| Crystal | Symmetry | Method | Im(ε) at 633 nm |
|---|---|---|---|
| Sr4Gd3Mg2Cu3 | P-4m2 | ML-r2SCAN | 10.5 |
| La2CuAl2 | C2/m | ML-r2SCAN | 22.3 |
| La5Ge3Ir14Pt2 | P-6 | ML-r2SCAN | 27.1 |
| Mg5Cr3 | I4/mcm | ML-r2SCAN | 22.9 |
| TiSi2Mn3 | P4/mmm | ML-r2SCAN | 23.2 |
| PtZrGa | I4/mmm | ML-r2SCAN | 20.1 |
| VMnRuSb | F-43m | ML-r2SCAN | 21.4 |
| NiRhPd6 | P4/mmm | ML-r2SCAN | 22.1 |
| Ta2V2Zn2Cu5Mo5 | C2/c | ML-r2SCAN | 31.2 |
| CaSc7 | Fm-3m | ML-r2SCAN | 12.2 |
| Ca2PdAuAs2 | P-6m2 | ML-r2SCAN | 9.2 |
| Ni2Pt3 | Cmcm | ML-r2SCAN | 25.5 |
| Co25Al4 | I-43m | ML-r2SCAN | 21.4 |
| Co4SnGe12 | Im-3 | ML-r2SCAN+rVV10 | 28.8 |
| MgRhZn | Pmma | ML-r2SCAN | 15.5 |
| Ca3MnGaW | P4/mmm | ML-r2SCAN | 14.0 |
| CaV2Ru3 | P4/mmm | ML-r2SCAN | 40.3 |
| SrLaCuGe3 | Fmmm | ML-r2SCAN | 17.1 |
| KYGa4 | I-4m2 | ML-r2SCAN | 19.0 |
| HfOsSi | Ima2 | ML-r2SCAN | 16.9 |
| Sr3Sn | Pm-3m | ML-r2SCAN | 19.2 |
| Hf2TaNi | P4/mmm | ML-r2SCAN | 20.9 |
| NiPt2Ge | Pnma | ML-r2SCAN | 23.1 |
| La2Pt4SiGe3 | P-4m2 | ML-r2SCAN | 12.7 |